Machine-learning estimates, not calculations

bixbyite Sc₂O₃ in Ia3̄, No. 206, interstitial cobalt diffusion, 2+ charge state / estimated r²SCAN / migration barrier: 1.43 eV
alpha-quartz SiO₂ in P3₂21, No. 154, substitutional rhenium impurity at the silicon site paired with a substitutional zinc impurity at the silicon site / ML-estimated HSE (remark: shallow levels aren't counted) / transition level above valence band (0/-1): 3.24 eV
BAs in F-43m, Ti migration by the vacancy mechanism, zinc-blende, on B's site, paired with a vacancy of B, charge -1 / estimated r²SCAN / migration barrier: 3.41 eV
monoclinic HfO₂, substitutional lutetium impurity at the hafnium site paired with the manganese interstitial / ML-estimated HSE (remark: shallow levels aren't counted) / transition level above valence band (0/-1): 3.69 eV
SiC in P63mc, N migration by the vacancy mechanism, 4H, on C's site, paired with a vacancy of C, charge -2 / surrogate HSE / migration barrier: 3.77 eV
TiO2 in I41/amd, H migration by the interstitial mechanism, anatase, charge -1 / ML-r²SCAN / migration barrier: 0.76 eV
zinc-blende ZnSe in F4̄3m, No. 216, substitutional hafnium impurity at the zinc site paired with the chromium interstitial / ML-predicted HSE / binding energy (positive if they attract) (Hf_Zn(+2) + Cr_i(+1) → Hf_Zn–Cr_i(+3)): -0.59 eV
wurtzite GaN in P6₃mc, No. 186, substitutional fluorine impurity at the nitrogen site paired with the lithium interstitial / surrogate HSE (remark: shallow levels aren't counted) / transition level above valence band (+3/+1): 1.96 eV
cuprite Cu₂O in Pn3̄m, No. 224, interstitial nitrogen diffusion, 3- charge state / ML-r²SCAN / migration barrier: 1.22 eV
Ge-I, substitutional tin impurity paired with the copper interstitial / ML-estimated HSE / binding energy (positive if they attract) (Sn_Ge(0) + Cu_i(+1) → Sn_Ge–Cu_i(+1)): 0 eV
zinc-blende AlAs in F4̄3m, No. 216, vacancy-mediated fluorine diffusion on the arsenic sublattice, 1- charge state / ML-estimated r²SCAN / migration barrier: 2.52 eV
h-BN in P63/mmc, Fe on B's site next to interstitial Cu / ML-HSE / binding energy (positive if they attract) (Fe_B(-1) + Cu_i(-1) → Fe_B–Cu_i(-2)): 0.72 eV